Estimates for ideal, clean interfaces

* P63/m LaBr3(10-10) on I4/mmm CaO2(001): ML-estimated r²SCAN+rVV10 separation work 0.21 J m-2
* orthorhombic ScGe2(010)/monoclinic HfS3(001) interface: ML-estimated r²SCAN+rVV10 (remark: this method failed a lab check: work of separation) separation work 1.92 J m-2
* pyrite-type CuS2(100)/cubic NbO(110) interface: ML-estimated r²SCAN+rVV10 separation work 2.28 J m-2
* CsCl-type TbZn(100)/aragonite-type NdBO3(101) interface: ML-estimated r²SCAN+rVV10 (remark: this method failed a lab check: work of separation) separation work 1.81 J m-2
* tetragonal Ca2ZnN2(110)/rhombohedral YOF(0001) interface: ML-estimated r²SCAN+rVV10 separation work 0.56 J m-2
* P-3m1 NiTe2(0001) on Fm-3m Ir2P(111): ML-estimated r²SCAN+rVV10 separation work 2.19 J m-2
* Cmcm HfGe2(001) on C2/m Al2O3(100): ML-estimated r²SCAN+rVV10 (remark: this method failed a lab check: work of separation) separation work 0.53 J m-2
* tetragonal MoSi2(001)/L-Mg2NF(001) interface: ML-estimated r²SCAN+rVV10 (remark: this method failed a lab check: work of separation) separation work 1.28 J m-2
* L10 NbIr(101)/tetragonal BaMoO4(101) interface: ML-estimated r²SCAN+rVV10 (remark: this method failed a lab check: work of separation) separation work 0.99 J m-2
* 413 MAX phase AlTi4N3(0001)/rhombohedral InSe(0001) interface: ML-estimated r²SCAN+rVV10 (remark: this method failed a lab check: work of separation) separation work 2.37 J m-2
* P63/m AcCl3(10-10) on P42/mnm ZnF2(100): ML-estimated r²SCAN+rVV10 separation work 0.77 J m-2
* tetragonal MoO2(101)/mullite-type Bi2Al4O9(010) interface: ML-estimated r²SCAN+rVV10 (remark: this method failed a lab check: work of separation) separation work 0.77 J m-2
* Li(110)/Hf-terminated orthorhombic perovskite-type SrHfO3(101) interface: ML-estimated r²SCAN+rVV10 (remark: this method failed a lab check: a work of adhesion's change between two substrates) ideal work of separation (W_sep) 1.28 J m-2
* rhombohedral MoB2(10-14)/rhombohedral Ti8C5(0001) interface: ML-estimated r²SCAN+rVV10 separation work 4.93 J m-2
* β-Mo2N(001)/trigonal SiTe2(01-11) interface: ML-estimated r²SCAN+rVV10 separation work 2.06 J m-2
* orthorhombic BaZnF4(010)/c-BN(110) interface: ML-estimated r²SCAN+rVV10 separation work 0.47 J m-2
* tetragonal Zr5Te4(100)/CsCl-type YbIn(100) interface: ML-estimated r²SCAN+rVV10 separation work 1.33 J m-2
* I4/mmm SrO2(001) on Pca21 ZrO2(100): ML-estimated r²SCAN+rVV10 separation work 1.18 J m-2
* hexagonal ZrNi3(10-10)/cubic Si(100) interface: ML-estimated r²SCAN+rVV10 (remark: this method failed a lab check: work of separation) separation work 3.44 J m-2
* Pm-3m LuMg(111) on Pm-3m Fe4N(111): ML-estimated r²SCAN+rVV10 separation work 3.63 J m-2
* hexagonal CrSb(0001)/hexagonal Ti5Si3(0001) interface: ML-estimated r²SCAN+rVV10 separation work 3.11 J m-2
* cubic Laves phase PrPt2(110)/D022 NbGa3(001) interface: ML-estimated r²SCAN+rVV10 separation work 3.09 J m-2
* hexagonal Mg(10-10)/trigonal CaMg2Sb2(0001) interface: ML-estimated r²SCAN+rVV10 (remark: this method failed a lab check: work of separation) separation work 0.8 J m-2
* fcc Pt(110)/monoclinic Nb2Se(100) interface: ML-estimated r²SCAN+rVV10 separation work 3.41 J m-2
* tetragonal NbP(103)/hexagonal Ru(10-10) interface: ML-estimated r²SCAN+rVV10 separation work 4.28 J m-2
* P63/mcm Nb5N6(0001) on P63/mmc Ti(10-11): ML-estimated r²SCAN+rVV10 separation work 5.52 J m-2
* Zr(0001)/TiO2(110) (rutile type) interface: ML-estimated r²SCAN+rVV10 (remark: this method failed a lab check: a work of adhesion's change between two substrates) ideal work of separation (W_sep) 3.33 J m-2
* R-3 ZnPdF6(01-12) on P42/mnm MgF2(110): ML-estimated r²SCAN+rVV10 separation work 0.4 J m-2
* trigonal Te(10-10)/trigonal HfS2(0001) interface: ML-estimated r²SCAN+rVV10 separation work 0.23 J m-2
* Rh(111)/lithium metasilicate-type Li2SiO3(100) interface: ML-estimated r²SCAN+rVV10 (remark: this method failed a lab check: a work of adhesion's change between two substrates) ideal work of separation (W_sep) 0.67 J m-2
* trigonal Co2AlSi2(01-11)/half-Heusler LiZnN(110) interface: ML-estimated r²SCAN+rVV10 (remark: this method failed a lab check: work of separation) separation work 1.98 J m-2
* cubic TbHg(100)/hexagonal MgTe(10-10) interface: ML-estimated r²SCAN+rVV10 (remark: this method failed a lab check: work of separation) separation work 1.27 J m-2